The following values are all machine-learning estimates of the named functional's results, rather than calculations or measurements. Some random noise has been added.

In this work, the best-site segregation energy for the amorphous Hf0.7Al0.3O1.59N0.18/SiGe (100) heterointerface hosting In occupying one Si site (remark: an idealized interface; a learned potential made the glass) at the ML-r²SCAN level is -0.2 eV.
Within ML-HSE, the interstitial binding energy (relative to the existing neutral cluster and a distant neutral interstitial, positive if bound) for interstitial Mn held at a dopant-vacancy complex of composition As2V in silicon comes to 2.7 eV.
For an extra F atom between lattice sites trapped by the vacancy-centred Te3V cluster in silicon-I (remark: all defects neutral), we find the ML-HSE incremental interstitial binding energy to be 2.95 eV.
ML-r²SCAN predicts the segregation energy (final minus initial energy as the dopant leaves the semiconductor interior for the best interface site) for the Yb (fcc)/Si (110) interface with substitutional Be (remark: an idealized interface) to be about -2.20 eV.
If ML-HSE is used for Ge-site Be next to Ge-site C in zinc blende SiGe (F-43m, modeled as an ordered alloy), the resulting association energy for neutral defects (energy cost of separating the pair) is 0.21 eV.
The value we adopt for the ML-r2SCAN+rVV10 relaxed film-substrate work of separation of a film of Pd (111) on Hf-terminated SrHfO3 (101) with 1.4e15 atoms/cm² of F at the interface (remark: this method failed a lab check: a work of adhesion's change between two substrates) is 1.8 J/m².
For zirconium-site calcium adjacent to the tantalum interstitial (Ca_Zr–Taᵢ) in monoclinic zirconium oxide, the ML-HSE E_b for neutral pair from neutral constituents (positive if bound) is about 6.30 eV.
The ML-HSE result for the total complex binding energy (summed formation energies of the neutral constituents minus that of the neutral cluster) of the dopant-decorated vacancy AsP3V in diamond cubic Si is 7.3 eV.
Based on ML-HSE, the total binding energy (fully separated minus clustered, neutral charge states throughout) for a dopant-vacancy complex of composition Te3NV in Si is estimated at about 11.2 eV.
With the ML-r²SCAN functional, the best-site segregation energy for the Ni2Si (Co2Si type)/Ge (111) interface with a single W interstitial (remark: an idealized interface) works out to -4.1 eV.
